{"formula": "Ba1 Na1 P1", "sg": "P-6m2", "xc": "ML-r²SCAN+rVV10", "mh [mₑ]": 0.54}